compound & theory & remark & result \\
\hline
ZnCdTe (Zn content 6.25%)–Hg0.6875Cd0.3125S0.125Se0.0625Te0.8125 heterointerface on Zn0.375Cd0.625Te(001) & ML-HSE06 + spin-orbit coupling & this method failed a lab check & valence band discontinuity ΔEv (positive if higher in Zn0.0625Cd0.9375Te) -0.20 eV \\
GaAsP (P content 31.25%)–ZnMgSe (Zn content 87.5%) heterointerface on In0.125Ga0.875P(001) & ML-HSE06 + spin-orbit coupling & this method failed a lab check & valence band discontinuity ΔEv (positive if higher in GaAs0.6875P0.3125) 0.84 eV \\
Ge0.875Sn0.125/Si0.84375Ge0.125Sn0.03125 on Ge(110) & ML-HSE06 + spin-orbit coupling & this method failed a lab check & valence band discontinuity ΔEv (positive if higher in Ge0.875Sn0.125) 0.72 eV \\
SiGe (Ge content 56.25%)–Al0.25Ga0.75As0.375P0.625 heterointerface on InP(001) & ML-HSE06 + spin-orbit coupling & this method failed a lab check & valence band discontinuity ΔEv (positive if higher in Si0.4375Ge0.5625) 0.47 eV \\